Every entry in this file is a machine-learned estimate of what the listed functional would return, not a calculated or measured result. Some random noise has been added.

Going by ML-HSE06 hybrid DFT, the association energy (energy cost of separating the pair) for neutral pair from neutral constituents for nickel at an interstitial site adjacent to a nitrogen substitutional in diamond cubic Si should be 1.0 eV.
Within ML-HSE06 hybrid DFT, the pair binding energy for neutral pair from neutral constituents (energy cost of separating the pair) for the F_Ge–P_Si pair in zinc blende Si0.5Ge0.5 (an ordered alloy) comes to 1.6 eV.
With exchange and correlation described by ML-HSE06 hybrid DFT, the pair binding energy for neutral defects (isolated defects minus complex) for Cd on Ge's site next to Co on Si's site in zinc-blende SiGe (F-43m, an ordered alloy) is about 0.6 eV.
In the case of a monovacancy with one N and three Mg substituted in its first shell in diamond cubic Si (Fd-3m), the total binding energy (fully separated minus clustered, neutral charge states throughout) from ML-HSE06 hybrid DFT is 6.0 eV.
The predicted incremental interstitial binding energy for the defect in diamond-cubic germanium made by adding the Na_i defect to a vacant site bordered by one Bi in substitutional positions (remark: all defects neutral), using ML-HSE06 hybrid DFT, is 1.86 eV.
